Predictions of a model fitted to DFT for real and hypothetical materials (not simulated directly):

Calculations on rhombohedral EuGd3S4 [R-3m, rhombohedral] with ML-r2SCAN+rVV10 yield a bulk elastic modulus of 85 GPa.
With ML-r2SCAN+rVV10 with HSE06 band edges, we obtain for the TbZn(110)/aluminum antimonide (110) interface (remark: this method failed a lab check; 4f levels left out) an n-SBH of 0.79 eV.
With ML-r2SCAN with HSE06 band edges, we obtain for the Al self-interstitial in trigonal Al4C3 [P-3m1, trigonal] (remark: further charges may be stable) a trap level E_t − E_v (+/0) of 2.06 eV.
With ML-r²SCAN, we obtain for rhombohedral Ra3Sc2UO9 [R-3m, rhombohedral] a m_e* of 33 m₀.